Estimates for ideal, clean interfaces

Task: estimate the ML-r2SCAN+rVV10 result for the VH2(110)/TaN(11-20) [P-62m] interface.
Answer: interfacial work of separation 3.25 J/m^2

Task: estimate the ML-r2SCAN+rVV10 result for the Mo3Ge(111)/Ru(0001) interface.
Answer: interfacial work of separation 4.97 J/m^2

Q: What does ML-r2SCAN+rVV10 give for Fm-3m Cu(111) on Fm-3m Na2O(110) (remark: this method failed a lab check: work of separation)?
A: The interfacial work of separation is 1.1 J/m^2.

Task: estimate the ML-r2SCAN+rVV10 result for the NiSi2(111)/hexagonal BN(0001) interface (remark: this method failed a lab check: work of separation).
Answer: interfacial work of separation 0.32 J/m^2

Task: estimate the ML-r2SCAN+rVV10 result for P21 HfZrO4(001) [ferroelectric hafnia (100)] on F-43m BP(100).
Answer: interfacial work of separation 2.12 J/m^2

Q: What does ML-r2SCAN+rVV10 give for the CaTiO3(100)/Na3OCl(110) interface?
A: The interfacial work of separation is 0.62 J/m^2.

Task: estimate the ML-r2SCAN+rVV10 result for the PrPt2(110)/Pd4Se(100) interface.
Answer: interfacial work of separation 3.42 J/m^2

Q: What does ML-r2SCAN+rVV10 give for the Ti2GaN(0001)/CuAl(10-1) interface?
A: The interfacial work of separation is 3.67 J/m^2.

Q: What does ML-r2SCAN+rVV10 give for a Zr(0001) coating on MoSi2(001) (remark: this method has passed no lab check, and failed one on pairs that react)?
A: The interfacial work of separation is 4.22 J/m^2.

Q: What does ML-r2SCAN+rVV10 give for R32 Ni3Se2(10-11) on Fm-3m Rb2O(111) (remark: this method failed a lab check: work of separation)?
A: The interfacial work of separation is 0.53 J/m^2.

Q: What does ML-r2SCAN+rVV10 give for the Au(110)/Cu3PSe4(110) interface (remark: this method failed a lab check: work of separation)?
A: The interfacial work of separation is 0.89 J/m^2.

Q: What does ML-r2SCAN+rVV10 give for the HfH2(101)/YMg(100) interface?
A: The interfacial work of separation is 1.95 J/m^2.

Task: estimate the ML-r2SCAN+rVV10 result for the NbC(100)/Nb3B4(101) interface.
Answer: interfacial work of separation 3.24 J/m^2

Task: estimate the ML-r2SCAN+rVV10 result for a Ga(010) coating on MoB2(10−14) (remark: this method has passed no lab check, and failed one on pairs that react).
Answer: interfacial work of separation 2.64 J/m^2

Q: What does ML-r2SCAN+rVV10 give for P6/mmm ZrB2(10-11) on Fm-3m Ar(111) (remark: this method failed a lab check: work of separation)?
A: The interfacial work of separation is 0.25 J/m^2.

Q: What does ML-r2SCAN+rVV10 give for the WC(10-10)/TaN(11-20) [P-62m] interface?
A: The interfacial work of separation is 3.14 J/m^2.

Q: What does ML-r2SCAN+rVV10 give for the HgIn(10-14)/Ti2O(01-11) interface?
A: The interfacial work of separation is 2 J/m^2.

Task: estimate the ML-r2SCAN+rVV10 result for the ZrTe(10-10)/HfS2(0001) interface (remark: this method failed a lab check: work of separation).
Answer: interfacial work of separation 0.29 J/m^2

Task: estimate the ML-r2SCAN+rVV10 result for P42/nmc HfO2(101) on P-3m1 MgI2(0001).
Answer: interfacial work of separation 0.29 J/m^2

Q: What does ML-r2SCAN+rVV10 give for the SrPd2(100)/ZnGa2Se4(001) interface (remark: this method failed a lab check: work of separation)?
A: The interfacial work of separation is 2.5 J/m^2.

Q: What does ML-r2SCAN+rVV10 give for Fm-3m Th(100) on Pm-3n Mo3Ga(110)?
A: The interfacial work of separation is 3.82 J/m^2.

Q: What does ML-r2SCAN+rVV10 give for the MgB2(10-11)/BaPdS2(110) interface (remark: this method failed a lab check: work of separation)?
A: The interfacial work of separation is 1.22 J/m^2.

Task: estimate the ML-r2SCAN+rVV10 result for I4/mmm SrGa4(112) on Im-3m Li(110).
Answer: interfacial work of separation 1.42 J/m^2

Task: estimate the ML-r2SCAN+rVV10 result for the CaF2(111)/AgTcO4(101) interface.
Answer: interfacial work of separation 0.51 J/m^2